* Cu3Ta4S8 in P63mc, (11-20) surface: ML-r2SCAN E_surf 0.88 J m-2
* ordered Cd0.5Zn0.5Te in P-4m2, #115, H_Te defect, optimal growth conditions for forming the defect: ML-r²SCAN+rVV10 with HSE06 band edges (remark: further charges may be stable) formation energy with the Fermi level at midgap 1.98 eV
* SrSc2Sn2Se in Pmmn, #59: ML-r2SCAN modulus of rigidity (G) 33.1 GPa
* Y3Co8Sn4 in P63mc, #186: ML-r²SCAN+rVV10 modulus of rigidity (G) 51 GPa
* SnF4 in I4/mmm, #139, (001) face: an ML model of the study of adsorption in HSE06+D4 (starting from r²SCAN+rVV10's structures) CO adsorption energy (HSE06+D4) -0.33 eV
* film of tetragonal Zr3GeO8(001) on cubic zinc sulfide (100): ML-r²SCAN+rVV10 (remark: this method failed a lab check) W_sep 1.05 J m-2
* Y2SiO3 in Fmmm, #69: ML-r2SCAN K0 122 GPa
* amorphous SiO2/HfO2 gate stack with 50% Nd–50% Lu oxide dipole layer: ML-r2SCAN (remark: a learned potential made the glass; this method failed a lab check; the HfO2 is largely crystalline) gate threshold voltage shift -0.416 V
* ZnGa2SiP4 in I-4, #82, (100) face: an ML model of the study of adsorption in HSE06+D4 (starting from r²SCAN's structures) H adsorption energy (HSE06+D4) -0.42 eV
* amorphous Lu0.67Sr0.33O1.335: ML-r2SCAN (remark: a learned potential made the glass) DC dielectric constant 14.3
* BaCu(CS3)F2 in Pbcm, #57: ML-r2SCAN mh* 2.97 m_0
* Pb(001) on BaSO4(001) (baryte structure): ML-r²SCAN+rVV10 (remark: this method failed a lab check) W_sep 0.25 J m-2
* Pd2Ge on InGaP2(001): ML-r²SCAN with HSE06 band edges (remark: this method failed a lab check) Ec − EF at the interface 0.97 eV
* LiNiAsO4 in Cmcm: ML-r²SCAN+U (remark: without LO-TO splitting) highest phonon wavenumber at q = 0 (without LO–TO splitting) 884 cm^-1
* amorphous zirconia with a largely disordered La3Ta overlayer, with 2 O/nm² at the interface: ML-r2SCAN (remark: a learned potential made the glass; this method failed a lab check) effective gate work function φm,eff 3.46 eV
* Ga3BP4 in I-42m, #121, Mg_Ga defect: ML-HSE06 (remark: further charges may be stable) (0/-) acceptor level above the valence band 0.03 eV